# A fitted model's guesses for real and hypothetical materials

We ran ML-r²SCAN+rVV10 with HSE06 band edges on a missing Sr atom in SrS (No. 225) (at the chemical potential limit most favorable to the defect) (remark: further charges may be stable) and found that its midgap formation energy is 1.6 eV.

When amorphous B29Ge27Cr23Zr21 oxide is calculated with ML-r²SCAN+rVV10 (remark: a learned potential made the glass), the formation energy per atom (E_form) is -2.5 eV/atom.

We ran ML-r2SCAN meta-GGA on BaPdO2 (No. 160) and found that its hole mass is 2.0 m0.

When the (0 1 0) surface of LiMg2IN4O15 (No. 2) is calculated with ML-r²SCAN+U+rVV10, the surface formation energy is 0.3 J/m^2.

When W(110) on TiSi2(001) (C54 structure) is calculated with ML-r²SCAN+rVV10 (remark: this method failed a lab check), the W_sep is 4.8 J/m^2.

We ran ML-r²SCAN with HSE06's shift on a-Si0.85Y0.1Nb0.05O1.461N0.343 (remark: a learned potential made the glass; this method failed a lab check) and found that its estimated Tauc gap energy ET is 4.4 eV.

We ran ML-r²SCAN+rVV10 on Fd-3m C(110) on P31c Ge3N4(10-10), fit 2 (remark: this method failed a lab check) and found that its W_sep is 2.6 J/m^2.

We ran ML-r2SCAN meta-GGA on SrLaAlO4 (No. 19) (remark: without LO-TO splitting) and found that its highest optical phonon frequency at Γ is 804 cm⁻¹.

We ran ML-r2SCAN meta-GGA on a TaRh3/Si (111) stack, with Bi segregated at the interface and found that its interfacial energy γ is -0.2 J/m^2.

We ran ML-HSE06 hybrid DFT on amorphous 20.5Sc2O3–41SiO2–38.6TiO2 (mol%) (remark: a learned potential made the glass) and found that its estimated gap with tail states is 4.5 eV.

We ran ML-r2SCAN meta-GGA on Nb9CrMo12Ru2 (No. 123) and found that its bulk modulus K is 237 GPa.

We ran ML-r²SCAN+rVV10 with HSE06 band edges on W(110) on GaN(10−10) (wurtzite structure) and found that its Schottky barrier height for electrons is 1.1 eV.